Within ML-r2SCAN+rVV10 with HSE06 band edges, a Cu (100) contact on Cs2SnCl6 (110) (remark: this method failed a lab check) is found to have an n-type SBH of 0.31 eV.

Within ML-r2SCAN+rVV10 with HSE06 band edges, a Ta6S (001) contact on LiNbO2 (0001) (remark: this method failed a lab check) is found to have an n-type SBH of 1.56 eV.

Within ML-r2SCAN+rVV10 with HSE06 band edges, P42/mnm MoO2(100) on Fm-3m SrSe(100) (remark: this method failed a lab check) is found to have an n-type SBH of 2.63 eV.

Within ML-r2SCAN+rVV10 with HSE06 band edges, a CuAu (001) contact on AgTiO2 (10-10) (P6_3/mmc) (remark: this method failed a lab check) is found to have an n-type SBH of 0.66 eV.

a TiSi2 (010) (Fddd) contact on Ca4As2Se (001) (I4/mmm) was studied in ML-r2SCAN+rVV10 with HSE06 band edges (remark: this method failed a lab check), where its n-type SBH equals 0.48 eV.

a MnPd (001) contact on YNiSb (110) was studied in ML-r2SCAN+rVV10 with HSE06 band edges (remark: this method failed a lab check), where its n-type SBH equals 0.15 eV.

an Ag (111) contact on NaHF2 (01-12) was studied in ML-r2SCAN+rVV10 with HSE06 band edges (remark: this method failed a lab check), where its n-type SBH equals 3.50 eV.

Within ML-r2SCAN+rVV10 with HSE06 band edges, a BaNbO3 (110) contact on CaZn2As2 (0001) (remark: this method failed a lab check) is found to have an n-type SBH of 0.60 eV.

a TiC (100) contact on Ge2Sb2Te5 (0001) was studied in ML-r2SCAN+rVV10 with HSE06 band edges (remark: this method failed a lab check), where its n-type SBH equals 0.10 eV.

Within ML-r2SCAN+rVV10 with HSE06 band edges, a ZrMo2 (110) contact on CaTa4O11 (11-20) (remark: this method failed a lab check) is found to have an n-type SBH of 0.85 eV.

Within ML-r2SCAN+rVV10 with HSE06 band edges, P4/mmm CoPt(001) on F-43m AlSb(100) (remark: this method failed a lab check) is found to have an n-type SBH of 1.17 eV.

a HfRu (110) contact on hexagonal MoTe2 (0001) was studied in ML-r2SCAN+rVV10 with HSE06 band edges (remark: this method failed a lab check), where its n-type SBH equals 0.38 eV.

Within ML-r2SCAN+rVV10 with HSE06 band edges, a Cu (110) contact on LaCuOS (001) (remark: this method failed a lab check) is found to have an n-type SBH of 1.88 eV.

Within ML-r2SCAN+rVV10 with HSE06 band edges, a LaPb3 (110) contact on CuGaO2 (01-12) (remark: this method failed a lab check) is found to have an n-type SBH of 0.49 eV.

Within ML-r2SCAN+rVV10 with HSE06 band edges, a Mo3B2 (201) contact on SrAs (10-10) (remark: this method failed a lab check) is found to have an n-type SBH of -0.11 eV.

a ZrGe2 (021) contact on MgO (100) was studied in ML-r2SCAN+rVV10 with HSE06 band edges (remark: this method failed a lab check), where its n-type SBH equals 3.77 eV.

Within ML-r2SCAN+rVV10 with HSE06 band edges, a Nb3Pt (110) contact on MgSc2S4 (110) (remark: this method failed a lab check) is found to have an n-type SBH of 0.20 eV.

Within ML-r2SCAN+rVV10 with HSE06 band edges, a NbAs2 (001) contact on Bi2SiO5 (110) (remark: this method failed a lab check) is found to have an n-type SBH of 0.80 eV.

Within ML-r2SCAN+rVV10 with HSE06 band edges, an YSi (010) contact on Cs2TeCl6 (111) (remark: this method failed a lab check) is found to have an n-type SBH of 0.60 eV.

Within ML-r2SCAN+rVV10 with HSE06 band edges, a Zr (10-10) contact on LiF (100) (remark: this method failed a lab check) is found to have an n-type SBH of 4.36 eV.

Within ML-r2SCAN+rVV10 with HSE06 band edges, a TiRu (111) contact on KSnAs (10-10) (remark: this method failed a lab check) is found to have an n-type SBH of 0.70 eV.

Within ML-r2SCAN+rVV10 with HSE06 band edges, Pnma PdSi(011) on Cmc21 Y3GaO6(110) (remark: this method failed a lab check) is found to have an n-type SBH of 1.61 eV.

a NbSe2 (0001) contact on Ba4Sb2O (001) was studied in ML-r2SCAN+rVV10 with HSE06 band edges (remark: this method failed a lab check), where its n-type SBH equals 1.08 eV.

Within ML-r2SCAN+rVV10 with HSE06 band edges, P4132 Ta3Al2C(110) on P4/nmm BaHI(001) (remark: this method failed a lab check) is found to have an n-type SBH of 1.09 eV.